# Predictions of a model fitted to DFT for real and hypothetical materials (not calculations)

ML-r2SCAN run on Th4In3As4 [C2/m] (remark: probably metallic, and in good metals electrons carry most of the heat) finished: minimum lattice thermal conductivity = 0.479 W/(m K)
ML-PBEsol+U run on Ca3ZnIrO6 [C2/c] finished: strongest infrared line = 505 cm-1
ML-r2SCAN shifted to the HSE06 gap run on CoAlF6 [R-3] finished: Abbe number = 33.0
ML-r2SCAN+rVV10 run on YCu3Sb3 [P63/mmc] finished: magnetisation = 0.018 T